ML-r2SCAN+rVV10 predicts that a SiS<sub>2</sub> (010)/hexagonal MoTe<sub>2</sub> (0001) junction (remark: this method failed a lab check) has a work of separation of 0.20 J m-2.